crystal & space group & case & functional & remark & result \\
\hline
Co$_2$NiPt & P4/mmm & - & ML-DFT-r2SCAN & - & bare plasma frequency ω$_{pl}$ 6.62 eV \\
glassy cobalt-yttrium-tellurium (64 at.% Co, 16 at.% Y and 20 at.% Te) & - & - & ML-DFT-r2SCAN & a learned potential made the glass & formation energy -0.14 eV/atom \\
crystalline LaCr/Al$_2$O$_3$ interface, with 2 interfacial O atoms per nm² & - & - & ML-DFT-r2SCAN & a learned potential made the glass & unrelaxed interfacial separation energy per unit area 3.17 J/m2 \\
NbGe$_2$/GaAs(110) metal-semiconductor junction & - & - & ML-DFT-r2SCAN & - & interface energy 1.12 J/m2 \\
Ca$_3$La$_3$Lu$_2$Ni$_3$Pd$_{22}$ & Cm & (20-3) facet & ML-DFT-r2SCAN & - & surface energy 1.37 J/m2 \\
Cl$_6$CsPu & P-31c & - & ML-r2SCAN+rVV10 & - & m$_h$* 14.4 m₀ \\
β-Al0.5In0.5GaO3/β-Al0.5In0.25Ga1.25O3 on β-Al0.25Ga1.75O3(010) & - & - & an ML model of a dielectric-dependent hybrid + spin-orbit coupling & this method failed a lab check & VBO (β-Al$_{0.5}$In$_{0.5}$GaO$_3$ − β-Al$_{0.5}$In$_{0.25}$Ga$_{1.25}$O$_3$) 0.13 eV \\
CdMg$_4$Se$_5$ & R3m & (11-20) facet, from the bulk band edges & ML-DFT-HSE06 & - & valence band maximum below the vacuum level 6.44 eV \\
O$_4$SiSr$_2$ & P2$_1$/c & temperature: 300 & ML-DFT-r2SCAN & - & average LTC at 300 K excluding isotope scattering, from r2SCAN Boltzmann transport calculations 1.87 W/m·K \\
double perovskite La$_2$LiO$_6$Sb & - & (11-1) facet & ML-DFT-r2SCAN & - & surface energy 1.06 J/m2 \\
YSeF & P21/m & Zr on Y's site & ML-DFT-HSE06 & further charges may be stable & (0/-) charge transition level above the VBM 2.80 eV \\
S$_2$Sc$_2$Te & Immm & Sc$_{i}$, at the defect's most favorable μ limit & ML-r2SCAN+rVV10 with HSE06 band edges & further charges may be stable & E$_{form}$ (E$_F$ at midgap) -0.46 eV \\
Al$_7$Au$_4$Ni$_3$ & C2/m & - & ML-DFT-r2SCAN & - & formation enthalpy -0.45 eV/atom \\
InGeSe in bilayer form & - & - & ML-r2SCAN+rVV10 & this method failed a lab check & ideal work of separation 0.252 J/m2 \\
amorphous Te75In13Si7Sn5 oxide & - & - & ML-r2SCAN+rVV10 & a learned potential made the glass & Young modulus 50.1 GPa \\
Mo & - & dilute solid solution of manganese & ML-DFT-r2SCAN & - & solution energy relative to the elemental solute 0.24 eV \\